Estimates for ideal, clean interfaces

| Formula | Method | Remark | Ideal work of separation [J m⁻²] |
|---|---|---|---|
| cubic PdCu3(100)/tetragonal AlInP2(001) [zincblende (100)] interface | ML-estimated r2SCAN+rVV10 | this method failed a lab check: work of separation | 2.01 |
| hexagonal Hf(0001)/bcc W(100) interface | ML-estimated r2SCAN+rVV10 | - | 5.54 |
| PbFCl-type BaHCl(101)/cubic PbS(100) interface | ML-estimated r2SCAN+rVV10 | - | 0.63 |
| V(110)/N-terminated tungsten carbide-structured TaN(0001) interface | ML-estimated r2SCAN+rVV10 | this method has passed no lab check, and failed one on pairs that react | 7.01 |
| P-3m1 TiTe2(0001) on I4/mcm TiSb2(112) | ML-estimated r2SCAN+rVV10 | - | 0.48 |
| orthorhombic Ca2Si(001)/tetragonal BaO2(001) interface | ML-estimated r2SCAN+rVV10 | - | 0.97 |
| monoclinic NbSb2(10-1)/cubic CoSi2(111) interface | ML-estimated r2SCAN+rVV10 | - | 1.51 |
| trigonal BaMg2As2(0001)/cubic MgSe(100) interface | ML-estimated r2SCAN+rVV10 | - | 0.69 |
| orthorhombic Cu3Ge(001)/cubic ZrN(100) interface | ML-estimated r2SCAN+rVV10 | - | 1.92 |
| Fd-3m LaNi2(100) on C2/m Sr2Ru3O10(10-1) | ML-estimated r2SCAN+rVV10 | - | 4.12 |
| fcc Au(110)/hexagonal NbSi2(0001) interface | ML-estimated r2SCAN+rVV10 | - | 2.99 |
| C40 TaGe2(0001)/oP10-CrB4(001) interface | ML-estimated r2SCAN+rVV10 | - | 3.53 |
| tetragonal Cr5B3(101)/tetragonal Bi2O2Se(103) interface | ML-estimated r2SCAN+rVV10 | this method failed a lab check: work of separation | 2.47 |
| orthorhombic CaAg(010)/hexagonal Zr5Si3(0001) interface | ML-estimated r2SCAN+rVV10 | - | 1.8 |
| tetragonal Ta2Si(101)/tetragonal TiAl3(101) interface | ML-estimated r2SCAN+rVV10 | - | 3.81 |
| orthorhombic ScGe2(010)/tetragonal CdZnTe2(001) [zincblende (100)] interface | ML-estimated r2SCAN+rVV10 | this method failed a lab check: work of separation | 1.08 |
| cubic SrCl2(111)/rhombohedral RbLaSe2(10-14) interface | ML-estimated r2SCAN+rVV10 | - | 0.35 |
| antifluorite Rh2P(100)/bcc Na(100) interface | ML-estimated r2SCAN+rVV10 | - | 1.79 |
| F-43m AlAs(110) on Amm2 KNbO3(010) | ML-estimated r2SCAN+rVV10 | - | 1.43 |
| cubic MgAg(100)/rhombohedral SrNiF6(11-20) interface | ML-estimated r2SCAN+rVV10 | this method failed a lab check: work of separation | 5.25 |
| tetragonal Hf3Te2(001)/rock-salt KF(100) interface | ML-estimated r2SCAN+rVV10 | this method failed a lab check: work of separation | 0.22 |
| cubic LuPd(111)/L10 MnPt(110) interface | ML-estimated r2SCAN+rVV10 | - | 3.25 |
| C2/m GaTe(20-1) on Fdd2 Ba3P4(110) | ML-estimated r2SCAN+rVV10 | - | 0.38 |
| cubic SrCl2(111)/rhombohedral RbLaSe2(0001) interface | ML-estimated r2SCAN+rVV10 | - | 0.12 |